Approximate values from a learned model for materials that may not exist (not calculations):

ML-r2SCAN run on Sc₁₅In₁₂Ga₈Ni₁₀ (space group R3̄m, No. 166) finished: interband ε2 (3 eV) = 15.8
ML-r2SCAN run on Ag4PdSr3 (space group Pmm2) finished: interband ε2 (3 eV) = 4.97
ML-r2SCAN run on TiPd₂Cu (space group Amm2, No. 38) finished: interband ε2 (3 eV) = 22.3
ML-r2SCAN run on Mg₅In₄Au₆ (space group I4̄3m, No. 217) finished: interband ε2 (3 eV) = 7.05
ML-r2SCAN run on Ca₂Pd₄InSb₃ (space group P4̄m2, No. 115) finished: interband ε2 (3 eV) = 6.59
ML-r2SCAN run on Rh₃Tl₂ (space group P1̄, No. 2) finished: interband ε2 (3 eV) = 13.5
ML-r2SCAN run on NbPt₅Mo₆ (space group Immm, No. 71) finished: interband ε2 (3 eV) = 25.2
ML-r2SCAN run on Ti6Pb5 (space group Ibam) finished: interband ε2 (3 eV) = 15.0
ML-r²SCAN+rVV10 run on Ba2Ca5Bi3Co2 (space group I4mm) finished: interband ε2 (3 eV) = 10.9
ML-r2SCAN run on Cu₃Zn₃Ga (space group Cmmm, No. 65) finished: interband ε2 (3 eV) = 13.2
ML-r2SCAN run on NdAg₂Au₄ (space group I4/mmm, No. 139) finished: interband ε2 (3 eV) = 8.4
ML-r2SCAN run on RbHf4N5 (space group P-6m2) finished: interband ε2 (3 eV) = 1.61
ML-r2SCAN run on OAg4Au3 (space group C2/m) finished: interband ε2 (3 eV) = 7.8
ML-r2SCAN run on Ca₂Cu₂Sn₃ (space group C2/m, No. 12) finished: interband ε2 (3 eV) = 10.8
ML-r²SCAN+U run on Hg₃CoO₇ (space group R3̄m, No. 166) finished: interband ε2 (3 eV) = 5.77
ML-r2SCAN run on RuAgZn₁₄ (space group Amm2, No. 38) finished: interband ε2 (3 eV) = 18.9